# Neural-network predictions for possibly hypothetical materials (not first-principles results)

1. rhombohedral Rh3Ga2 in R-3m, #166: ML-r2SCAN+rVV10, from the Fermi surface directionally averaged Drude plasma energy 5.0 eV
2. amorphous Si79Y21 oxide: an ML model of a learned potential ρ 2.8 g/cm^3
3. film of crystalline Hf3TaN4 on amorphous ZrO2: ML-DFT (r2SCAN) (remark: a learned potential made the glass; this method failed a lab check) effective workfunction Φ_eff 4.1 eV
4. orthorhombic NbNiScIr in Pmmm, #47: ML-DFT (r2SCAN) bulk modulus 185 GPa